Estimated by a model fitted to DFT

* c-Si, nearest-neighbour pair of the As-on-Si substitution and interstitial Fe: ML-predicted HSE06 binding energy (positive if they attract) (As_Si(+1) + Fe_i(0) → As_Si–Fe_i(+1)) -0.01 eV